Surrogate-model predictions

estimated r2SCAN+rVV10 gives an I4_1/amd tin(100)/Fm-3m nickel(110) stack an ideal work of separation (W_sep) of 3.22 J/m^2.
estimated r2SCAN+rVV10 gives an I-42d silica(100)/Fm-3m rubidium selenide (111) stack an ideal work of separation (W_sep) of 0.57 J/m^2.